Crystal	Functional	Remark	EWF [eV]
interface between Sb<sub>3</sub>Al and a-SiO<sub>2</sub>	ML-r2SCAN	a learned potential made the glass; this method failed a lab check	4.11
interface between crystalline MnIn and a-HfO<sub>2</sub>, with 4.5 interfacial O atoms per nm²	ML-r2SCAN	a learned potential made the glass; this method failed a lab check	4.67
interface between crystalline IrZn and a-HfO<sub>2</sub>, with 2 interfacial O atoms per nm²	ML-r2SCAN	a learned potential made the glass; this method failed a lab check	4.96
interface between crystalline Au<sub>3</sub>Pb and a-Al<sub>2</sub>O<sub>3</sub>	ML-r2SCAN	a learned potential made the glass; this method failed a lab check	4.63
interface between Os<sub>3</sub>Au and a-Al<sub>2</sub>O<sub>3</sub>	ML-r2SCAN	a learned potential made the glass; this method failed a lab check	4.72
interface between CdW and a-ZrO<sub>2</sub>, with 7 interfacial O atoms per nm²	ML-r2SCAN	a learned potential made the glass; this method failed a lab check	4.57
largely disordered Al3Lu on amorphous ZrO2 with 2 O/nm² between them	ML-r2SCAN	a learned potential made the glass; this method failed a lab check	3.58
interface between Zr<sub>3</sub>Y and a-ZrO<sub>2</sub>	ML-r2SCAN	a learned potential made the glass; this method failed a lab check	3.63
interface between crystalline NbTcC<sub>2</sub> and a-HfO<sub>2</sub>	ML-r2SCAN	a learned potential made the glass; this method failed a lab check	4.30
interface between Os and a-ZrO<sub>2</sub>, with 4.5 interfacial O atoms per nm²	ML-r2SCAN	a learned potential made the glass; this method failed a lab check	4.93
SiZr on amorphous SiO2	ML-r2SCAN	a learned potential made the glass; this method failed a lab check	3.82
interface between Ni<sub>3</sub>Bi and a-ZrO<sub>2</sub>	ML-r2SCAN	a learned potential made the glass; this method failed a lab check	4.24
crystalline Mo3W on amorphous Al2O3	ML-r2SCAN	a learned potential made the glass; this method failed a lab check	4.23
interface between crystalline Ir<sub>3</sub>Sc and a-Al<sub>2</sub>O<sub>3</sub>	ML-r2SCAN	a learned potential made the glass; this method failed a lab check	4.47
interface between Ag<sub>3</sub>Sn and a-Al<sub>2</sub>O<sub>3</sub>	ML-r2SCAN	a learned potential made the glass; this method failed a lab check	4.18
largely disordered IrLu on amorphous Al2O3 with 7 O/nm² between them	ML-r2SCAN	a learned potential made the glass; this method failed a lab check	3.88